Q: What does ML-r2SCAN+rVV10 give for ZnPb2Br6 (#14)?
A: The hydrostatic pressure coefficient of the energy gap is -76 meV/GPa.

Q: What does ML-r2SCAN+U give for MnBe4O5 (#4)?
A: The hydrostatic pressure coefficient of the energy gap is 13 meV/GPa.

Q: What does ML-r2SCAN give for LaGdO3 (#73)?
A: The hydrostatic pressure coefficient of the energy gap is 11 meV/GPa.

Q: What does ML-r2SCAN+U give for NiCaMgF6 (#163)?
A: The hydrostatic pressure coefficient of the energy gap is 11 meV/GPa.